A fitted model's guesses for real and hypothetical materials (not first-principles results):

Ba₃Ac₂Zr₇ZnO₂₁ (space group R-3, rhombohedral)
functional: ML-r2SCAN
average lattice thermal conductivity κL at 300 K without isotope scattering (Boltzmann transport equation, r2SCAN): 2.52 W/m·K

N dissolved in Ni at 550 K
functional: ML-r2SCAN
grain boundary segregation free energy: -0.87 eV

SnScO₄ (space group Cmmm, orthorhombic), (010) surface plane
functional: ML-r2SCAN+U
surface energy γ: 0.79 J/m²

Sc₃Mo/amorphous SiO₂ stack
functional: ML-r2SCAN
remark: a learned potential made the glass
W_sep (unrelaxed): 3.53 J/m²